## BiZnReO₆ [P2₁2₁2, No. 18]
ML-r²SCAN results
bulk elastic modulus: 63 GPa

## AlZnFeAg₂ [Fmm2, No. 42]
ML-r²SCAN results
bulk elastic modulus: 110 GPa

## Li₇MoAl₇B₈ [F4̄3m, No. 216]
ML-r²SCAN results
bulk elastic modulus: 99 GPa

## Nb₄VTe₄ [I4/m, No. 87]
ML-r²SCAN results
bulk elastic modulus: 65 GPa

## Mg7Ag2Ga [P3m1]
ML-r²SCAN results
bulk elastic modulus: 50.3 GPa

## Sr₂Ir₂Cu [Immm, No. 71]
ML-r²SCAN results
bulk elastic modulus: 86 GPa

## Ti₆MoZn₅ [Cmmm, No. 65]
ML-r²SCAN results
bulk elastic modulus: 130 GPa

## Au₈Zn [Immm, No. 71]
ML-r²SCAN results
bulk elastic modulus: 149 GPa